ML-r2SCAN+rVV10 with HSE06 band edges predicts that rutile-type SnO2(110) covered by Ag(001) has an n-type SBH of -0.30 eV.
ML-r2SCAN+rVV10 with HSE06 band edges predicts that TiO2(101) (anatase type) covered by Cu(111) has an n-type SBH of 0.15 eV.
ML-r2SCAN+rVV10 with HSE06 band edges gives Ni(111) on MgGa2O4(001) (spinel structure) an n-type SBH of 1.68 eV.
ML-r2SCAN+rVV10 with HSE06 band edges predicts that zabuyelite-type Li2CO3(001) covered by Ni(001) has an n-type SBH of 3.75 eV.
ML-r2SCAN+rVV10 with HSE06 band edges gives Ga2O3(01−12) (corundum type) covered by Ir(001) an n-type SBH of 1.60 eV.
ML-r2SCAN+rVV10 with HSE06 band edges predicts that scheelite-type CaMoO4(001) covered by TiAl(101) has an n-type SBH of 0.48 eV.
ML-r2SCAN+rVV10 with HSE06 band edges gives Cu3Au(111) on Y2SiO5(001) (X2 oxyorthosilicate structure) an n-type SBH of 3.54 eV.
ML-r2SCAN+rVV10 with HSE06 band edges predicts that scheelite-type LiYF4(112) covered by Ga(010) has an n-type SBH of 4.12 eV.
ML-r2SCAN+rVV10 with HSE06 band edges gives fluorite-type SrF2(110) covered by Pt(001) an n-type SBH of 4.99 eV.
ML-r2SCAN+rVV10 with HSE06 band edges gives orthorhombic perovskite-type NaTaO3(120) covered by Sn(100) an n-type SBH of -0.07 eV.
ML-r2SCAN+rVV10 with HSE06 band edges predicts that lithium niobate-type LiTaO3(10−10) covered by Pt(111) has an n-type SBH of 2.26 eV.
ML-r2SCAN+rVV10 with HSE06 band edges predicts that X2 oxyorthosilicate-type Y2SiO5(001) covered by La(001) has an n-type SBH of 1.84 eV.
ML-r2SCAN+rVV10 with HSE06 band edges predicts that TiO2-terminated cubic perovskite-type BaTiO3(001) covered by Pt3Sn(111) has an n-type SBH of 0.40 eV.
ML-r2SCAN+rVV10 with HSE06 band edges predicts that orthorhombic perovskite-type LaInO3(001) covered by Tl(0001) has an n-type SBH of 1.49 eV.
ML-r2SCAN+rVV10 with HSE06 band edges gives fluorite-type CdF2(110) covered by V(110) an n-type SBH of -0.07 eV.
ML-r2SCAN+rVV10 with HSE06 band edges gives Hf(0001) on NaCl(001) (rock salt structure) an n-type SBH of 1.93 eV.
ML-r2SCAN+rVV10 with HSE06 band edges gives rock salt-type KBr(110) covered by Sr(001) an n-type SBH of 0.64 eV.
ML-r2SCAN+rVV10 with HSE06 band edges predicts that rock salt-type LiF(110) covered by Sb(0001) has an n-type SBH of 6.35 eV.
ML-r2SCAN+rVV10 with HSE06 band edges predicts that orthorhombic perovskite-type YAlO3(100) covered by Ir(001) has an n-type SBH of 3.81 eV.
ML-r2SCAN+rVV10 with HSE06 band edges gives fluorite-type CaF2(111) covered by Zn(0001) an n-type SBH of 3.68 eV.
ML-r2SCAN+rVV10 with HSE06 band edges gives Na(110) on LiAlO2(100) (γ-LiAlO2 structure) an n-type SBH of 0.96 eV.
ML-r2SCAN+rVV10 with HSE06 band edges predicts that Hf(0001) on CaO(001) (rock salt structure) has an n-type SBH of 1.19 eV.
ML-r2SCAN+rVV10 with HSE06 band edges gives fluorite-type BaF2(110) covered by Ni(111) an n-type SBH of 3.72 eV.
ML-r2SCAN+rVV10 with HSE06 band edges predicts that BN(110) (zinc blende type) covered by Ir(001) has an n-type SBH of 3.45 eV.
ML-r2SCAN+rVV10 with HSE06 band edges predicts that B-type pentoxide-type Ta2O5(111) covered by Rh(111) has an n-type SBH of 1.47 eV.
ML-r2SCAN+rVV10 with HSE06 band edges predicts that lithium niobate-type LiNbO3(11−20) covered by Ta(110) has an n-type SBH of 0.77 eV.
ML-r2SCAN+rVV10 with HSE06 band edges gives scheelite-type BaWO4(001) covered by Zr(0001) an n-type SBH of 1.33 eV.
ML-r2SCAN+rVV10 with HSE06 band edges predicts that cubic perovskite-type KTaO3(110) covered by Ir(111) has an n-type SBH of 0.14 eV.
ML-r2SCAN+rVV10 with HSE06 band edges predicts that Hf-terminated orthorhombic perovskite-type SrHfO3(010) covered by Co(0001) has an n-type SBH of 2.58 eV.
ML-r2SCAN+rVV10 with HSE06 band edges predicts that Mg(0001) on Si2N2O(010) (sinoite structure) has an n-type SBH of 3.53 eV.
ML-r2SCAN+rVV10 with HSE06 band edges gives rhombohedral perovskite-type LaAlO3(10−10) covered by Ni(111) an n-type SBH of 2.02 eV.
ML-r2SCAN+rVV10 with HSE06 band edges gives fluorite-type CdF2(110) covered by Ru(0001) an n-type SBH of 0.73 eV.